Estimated by a model fitted to DFT

the I$\bar{4}$2d CuAlTe$_{2}$(110)/R$\bar{3}$m RbNdS$_{2}$(10$\bar{1}$4) interface was studied in ML-r2SCAN+rVV10, where its work of separation per unit area equals 0.4 J/m².
Within ML-r2SCAN+rVV10, Fm-3m ScB12(110) on Pm-3m Ti3InN(111) is found to have a work of separation per unit area of 4.5 J/m².
Cmcm CaTi2O4(001) on Fm-3m Au(111) was studied in ML-r2SCAN+rVV10, where its work of separation per unit area equals 2.1 J/m².
Within ML-r2SCAN+rVV10, the P6$_{3}$/mmc Ti$_{2}$AlC(0001)/Pm$\bar{3}$m HoTl(110) interface is found to have a work of separation per unit area of 3 J/m².